Estimates for ideal, clean interfaces

Within estimated r²SCAN+rVV10, Ti(0001) on TaC(001) (rock salt type) (remark: this method has passed no lab check, and failed one on pairs that react) is found to have a work of separation of 3.95 J m⁻².
a Co$_2$MnSn(100) [Fm$\bar{3}$m]/CaCd$_2$P$_2$(10$\bar{1}$1) [P$\bar{3}$m1] junction was studied in estimated r²SCAN+rVV10 (remark: this method failed a lab check: work of separation), where its work of separation equals 2.32 J m⁻².
a TmIn$_3$(110) [Pm$\bar{3}$m]/Er(10$\bar{1}$1) [P6$_3$/mmc] junction was studied in estimated r²SCAN+rVV10, where its work of separation equals 2.54 J m⁻².
a KBr(100) [Fm$\bar{3}$m]/HfSiO$_4$(110) [I4$_1$/amd] junction was studied in estimated r²SCAN+rVV10, where its work of separation equals 0.3 J m⁻².
Within estimated r²SCAN+rVV10, P63/mmc Ta3AlC2(0001) on Im-3m Na(110) is found to have a work of separation of 1.8 J m⁻².
Within estimated r²SCAN+rVV10, a Mo$_2$C(101) [Pbcn]/AgGaTe$_2$(101) [I$\bar{4}$2d] junction (remark: this method failed a lab check: work of separation) is found to have a work of separation of 2.33 J m⁻².
a Co$_2$MnGa(110) [Fm$\bar{3}$m]/NbBO$_4$(100) [I4$_1$/amd] junction was studied in estimated r²SCAN+rVV10 (remark: this method failed a lab check: work of separation), where its work of separation equals 1.61 J m⁻².
P63/mmc Ti(0001) on Fd-3m ZrMo2(110) was studied in estimated r²SCAN+rVV10, where its work of separation equals 4.7 J m⁻².